Surrogate-model predictions

ZrS(001) on Mo3Al2C(100) by estimated r²SCAN+rVV10 -> ideal work of separation 1.7 J m⁻²
HoTl(110) on Ta2C(01-11) by estimated r²SCAN+rVV10 -> ideal work of separation 2.7 J m⁻²
Pmmn CuTe(001) on P4/mbm Ta3B2(100) by estimated r²SCAN+rVV10 -> ideal work of separation 1.8 J m⁻²
Ta2C(0001) with a Ce(001) overlayer by estimated r²SCAN+rVV10 (remark: this method has passed no lab check, and failed one on pairs that react) -> ideal work of separation 3.5 J m⁻²